Values estimated by a neural network.

Crystal	Symmetry	Theory	Remark	Result
Mg₂InPO₄	Pmn2₁, orthorhombic	ML-HSE06	-	electronic permittivity 3.89
NH₄CsF₂	Pnma, orthorhombic	ML-r²SCAN	-	electronic permittivity 2.16
MnO₂ (100) contacted by Nb₃B₂ (111)	-	ML-r2SCAN+rVV10 with HSE06 band edges	this method failed a lab check	electron barrier 0.18 eV
Tl₄As₂S₅	Cm, monoclinic	ML-HSE06	-	predicted band gap 1.77 eV
RbTbSe₂ (101̄1) on a WSe₂ (0001) substrate	-	ML-r2SCAN+rVV10	this method failed a lab check	work of separation 0.18 J/m²
CrS₃BrCl₃O₁₈	C2/c, monoclinic	ML-evGW0	-	predicted band gap 3.77 eV
AgCuI₂Br₆	P1̄, triclinic	ML-r2SCAN+rVV10	-	formation energy -0.21 eV/atom
SrAlO(BO3)	Pccn	ML-r²SCAN	-	electron effective mass 0.51 m_e
Ca₁₆La₃₁InO₆₄	Cm, monoclinic	ML-r2SCAN+rVV10	-	predicted band gap 3.72 eV
a-Ta–Zn–O (25 at.% Ta, 6.2 at.% Zn and 68.8 at.% O)	-	ML-r²SCAN	a learned potential made the glass	static dielectric constant 18.5
CuAu (001) on an orthorhombic perovskite BaTiO₃ (100) substrate	-	ML-r2SCAN+rVV10	this method failed a lab check	work of separation 1.90 J/m²
GaO	P42/m	ML-r²SCAN	-	electronic permittivity by r2SCAN 3.84
VIr on InP(001)	-	ML-r²SCAN	-	interface energy 0.77 J/m²
crystalline BaW on amorphous ZrO2 with 2 O/nm² between them	-	ML-r²SCAN	a learned potential made the glass; this method failed a lab check	effective work function 3.40 eV
RuO₂ (100) on an AgInTe₂ (110) substrate	-	ML-r2SCAN+rVV10	this method failed a lab check	work of separation 0.82 J/m²
Ta2RhAl3	P63/mmc	ML-r²SCAN	-	plasma frequency 3.28 eV